Rough figures, taken from calculations and perturbed at random

approximate HSE06 predicts that the nearest-neighbour configuration of the Ca_Hf substitutional defect and a single H interstitial in monoclinic HfO2 (remark: the host may rearrange around Ca_Hf(0)) has a binding energy (positive if they attract) (between neutral defects) of 4.57 eV.